ML estimates for real and hypothetical materials (not simulated directly).

Y2Co3SnTe9 (Fd-3m) by ML-HSE -> estimated band gap 0.00 eV
Ca2Sb3O9Cl (P-3) by ML-GW (G0W0 from r2SCAN) -> estimated band gap 4.90 eV
CeW7Se16 (P1) by ML-HSE -> estimated band gap 0.50 eV
ZnAlSiAs3 (C222_1) by ML-HSE -> estimated band gap 1.84 eV
BiHP4O12 (P-1) by ML-HSE -> estimated band gap 6.57 eV
V2SbAsF20 (P-1) by ML-HSE -> estimated band gap 4.84 eV
InGaSiF6 (P3m1) by ML-HSE -> estimated band gap 4.75 eV
SnTa2O6 (Cmm2) by ML-DD-RSH-CAM with spin-orbit coupling -> estimated band gap 3.63 eV
caesium uranate (Cmce) by ML-G0W0 with spin-orbit coupling -> estimated band gap 4.56 eV
Cs5YCrFeSbO10 (P4_2nm) by ML-HSE -> estimated band gap 3.05 eV
strontium disulfide (I4/mcm) by an ML model of an optimally tuned hybrid with spin-orbit coupling -> estimated band gap 3.01 eV
Fr2NaLuBr6 (F-43m) by ML-HSE -> estimated band gap 5.53 eV
Mg(OH)I (P6_3mc) by ML-HSE -> estimated band gap 4.08 eV
Cs2Hf(GaO3)2 (R-3m) by ML-HSE -> estimated band gap 4.91 eV
Sc7Ti17Nb7BC28 (P4/mmm) by ML-HSE -> estimated band gap 0.00 eV
CaZnF4 (I4_1/amd) by ML-HSE -> estimated band gap 7.40 eV